Q: What does ML-r2SCAN with HSE06 band edges give for Zn-site Fe in BaZn(BO₃)F [P-6] (remark: further charges may be stable)?
A: The (1+/0) thermodynamic transition level above the valence band edge is 3.04 eV.

Task: estimate the ML-r2SCAN+rVV10 result for NaAl₂O₂(PO₄) [C2/c].
Answer: predicted band gap Eg 5.36 eV

Q: What does ML-r²SCAN give for Al₆B [R-3m]?
A: The formation enthalpy is 0.08 eV per atom.

Task: estimate the ML-r2SCAN+rVV10 with HSE06 band edges result for a Rh(001) coating on corundum-type Al₂O₃(0001).
Answer: φBn 5.43 eV

Q: What does ML-B3LYP give for Zn₈Be₈Si₁₆PN₃₁ [P1]?
A: The predicted band gap Eg is 5.41 eV.

Task: estimate the ML-HSE06 with spin–orbit coupling result for Si0.96875Sn0.03125/Zn0.875Mg0.125S on Si0.875Ge0.125(001) (remark: this method failed a lab check).
Answer: conduction band lineup (Zn₀.₈₇₅Mg₀.₁₂₅S measured from Si₀.₉₆₈₇₅Sn₀.₀₃₁₂₅) 0.39 eV

Q: What does ML-r2SCAN+rVV10 give for SiCrO₃F [P2₁/c]?
A: The predicted band gap Eg is 2.67 eV.

Q: What does ML-r2SCAN with HSE06 band edges give for a Cs antisite on the Cu site in Cs₂CuNbS₄ [Fddd] (in the growth regime where the defect forms most readily) (remark: further charges may be stable)?
A: The formation energy for EF in the middle of the band gap is 2.44 eV.

Q: What does ML-r²SCAN give for a neutral Ir vacancy in Ho₅Ir₃ [P4/ncc] (in the iridium-rich limit)?
A: The defect formation enthalpy ΔHf is 2.37 eV.

Q: What does ML-r²SCAN give for Y3Ag2Al4 [C2/m]?
A: The bulk modulus is 78 GPa.

Q: What does ML-r²SCAN give for an amorphous SiO₂/HfO₂ stack with an oxide layer whose cations are 75% silver and 25% strontium (remark: a learned potential made the glass; this method failed a lab check; the HfO2 is largely crystalline)?
A: The ΔVt is -1.058 V.

Q: What does ML-r2SCAN+rVV10 give for Sc₅GeSe₅ [C2/m]?
A: The predicted band gap Eg is 0.00 eV.